# A fitted model's guesses for real and hypothetical materials

Calculations on 1L antimonene in contact with Pd(110) with ML-r2SCAN+rVV10 yield a unrelaxed work of separation of 3.13 J/m².